| Crystal | Symmetry | Theory | RMS Fermi velocity [×10⁵ m/s] |
|---|---|---|---|
| orthorhombic IrRhAs2 | Pmn21 | ML-DFT (r2SCAN) | 4.54 |
| Y2Pt4CuCo3 | P-4m2 | ML-DFT (r2SCAN) | 3.78 |
| tetragonal La8Lu6Al2Zn3Ga12Pd15 | P-4m2 | ML-DFT (r2SCAN) | 3.54 |
| monoclinic ThSc2HfP4 | P2/m | ML-DFT (r2SCAN) | 7.14 |
| cubic Sc6In2ON | Fm-3m | ML-DFT (r2SCAN) | 3.37 |
| Ta5Ni2As4Pd2 | I4/m | ML-DFT (r2SCAN) | 2.96 |
| cubic Ir12Zn6Ga | Im-3 | ML-DFT (r2SCAN) | 2.74 |
| tetragonal MgZr9Sc4Ir8 | P4/mmm | ML-DFT (r2SCAN) | 3.05 |
| Rh5Sn2 | I4/mmm | ML-DFT (r2SCAN) | 3.20 |
| hexagonal Ba2Sr3CaCu6Ge6 | P-6m2 | ML-DFT (r2SCAN) | 4.58 |
| tetragonal Ba2Au3Ga4Sn | P-4m2 | ML-DFT (r2SCAN) | 5.94 |
| Zn2IrTe6 | P-31m | ML-r²SCAN+rVV10 | 5.19 |
| monoclinic Y6Pb2N | P21/c | ML-DFT (r2SCAN) | 2.05 |
| Ba3Pt2Ag4 | C2/m | ML-DFT (r2SCAN) | 6.18 |
| rhombohedral BaSr2ErIn4 | R-3m | ML-DFT (r2SCAN) | 5.95 |
| tetragonal PdAgGe | P4/nmm | ML-DFT (r2SCAN) | 8.6 |
| rhombohedral ScCoGa4 | R3m | ML-DFT (r2SCAN) | 4.25 |
| cubic La4Sn3 | I-43d | ML-DFT (r2SCAN) | 2.47 |
| SrCu4Sb2 | R-3m | ML-DFT (r2SCAN) | 6.37 |
| orthorhombic Sc6Ni5Ir | Cmmm | ML-DFT (r2SCAN) | 5.24 |
| rhombohedral Ta3MgAg4 | R-3m | ML-DFT (r2SCAN) | 4.68 |
| orthorhombic CaSr3Ir | Pmn21 | ML-r²SCAN+rVV10 | 3.62 |
| AuVO2 | R-3m | ML-DFT (r2SCAN) | 3.96 |
| monoclinic Au6AsNi2 | C2/m | ML-DFT (r2SCAN) | 5.77 |